Surrogate-model predictions

compound & functional & remark & work of separation [J/m2] \\
\hline
P63/mmc Tc(0001) on P42/mnm IrO2(101) & estimated r2SCAN+rVV10 & - & 3.96 \\
Cmcm CaSO4(001) on P-3m1 HfS2(0001) & estimated r2SCAN+rVV10 & - & 0.23 \\
Be(0001) on TaN(10−11) (ε-TaN structure) & estimated r2SCAN+rVV10 & this method has passed no lab check, and failed one on pairs that react & 3.15 \\
zinc-blende silver iodide (111)B with a B35 CoSn (0001) overlayer & estimated r2SCAN+rVV10 & this method failed a lab check: work of separation & 1.26 \\
matlockite-type barium hydride chloride (001) with a β-Ta2N (0001) overlayer & estimated r2SCAN+rVV10 & this method failed a lab check: work of separation & 0.73 \\
orthorhombic GeAsSe (001) with a tetragonal diiron boride (001) overlayer & estimated r2SCAN+rVV10 & this method failed a lab check: work of separation & 1.43 \\
I4/mcm Hf2Si(211) on Fm-3m LaS(100) & estimated r2SCAN+rVV10 & - & 1.63 \\
tetragonal copper indium diselenide (110) with a tetragonal bismuth oxyiodide (001) overlayer & estimated r2SCAN+rVV10 & - & 0.24 \\
tetragonal Nb4N5 (100) with a rhombohedral trinickel diselenide (10-11) overlayer & estimated r2SCAN+rVV10 & - & 1.51 \\
trigonal calcium iodide (0001) with a cubic BaMoO3 (111) overlayer & estimated r2SCAN+rVV10 & this method failed a lab check: work of separation & 0.35 \\
hexagonal hafnium (0001) with a B32 LiGa (111) overlayer & estimated r2SCAN+rVV10 & - & 2.08 \\
P4/mmm TiAlN2(001) [rock salt (100)] on R-3m Sb(0001) & estimated r2SCAN+rVV10 & - & 0.94 \\
orthorhombic Ag2BaSnSe4 (010) with a trigonal tantalum hemicarbide (0001) overlayer & estimated r2SCAN+rVV10 & this method failed a lab check: work of separation & 2.49 \\
cubic lanthanum monosulfide (100) with a hexagonal molybdenum phosphide (10-10) overlayer & estimated r2SCAN+rVV10 & - & 2.24 \\
Ba(110) on Ga2O3(100) (β-gallia structure) & estimated r2SCAN+rVV10 & this method failed a lab check: a work of adhesion's change between two substrates & 1.21 \\
monoclinic Nb2Se3 (10-1) with a pyrite copper disulfide (110) overlayer & estimated r2SCAN+rVV10 & - & 0.41 \\